{"compound": "amorphous Ta46Bi31Hf23 oxide", "method": "ML-r²SCAN+rVV10", "remark": "a learned potential made the glass", "dens. [g/cc]": 8.47}
{"compound": "amorphous Ag₀.₀₆Si₀.₀₄Sb₀.₄₅S₀.₄₅", "method": "ML-r²SCAN+rVV10", "remark": "a learned potential made the glass", "dens. [g/cc]": 4.58}
{"compound": "amorphous W₀.₆₈Ir₀.₂₃Au₀.₀₉", "method": "ML-r2SCAN", "remark": "a learned potential made the glass", "dens. [g/cc]": 16.65}
{"compound": "amorphous Sn₀.₄₇Zn₀.₂₅In₀.₁₆Ga₀.₁₂O₁.₆₁", "method": "ML-r²SCAN+rVV10", "remark": "a learned potential made the glass", "dens. [g/cc]": 6.35}
{"compound": "amorphous Fe₀.₄₆Nb₀.₃₉B₀.₁₅", "method": "ML-r2SCAN", "remark": "a learned potential made the glass", "dens. [g/cc]": 7.88}
{"compound": "amorphous As₀.₄Se₀.₃₃S₀.₂₇", "method": "ML-r²SCAN+rVV10", "remark": "a learned potential made the glass", "dens. [g/cc]": 3.84}
{"compound": "amorphous Al86Bi14 oxide", "method": "ML-r²SCAN+rVV10", "remark": "a learned potential made the glass", "dens. [g/cc]": 4.27}
{"compound": "amorphous Al₀.₇₃Zn₀.₁₉Zr₀.₀₈O₁.₄₅", "method": "ML-r²SCAN+rVV10", "remark": "a learned potential made the glass", "dens. [g/cc]": 3.73}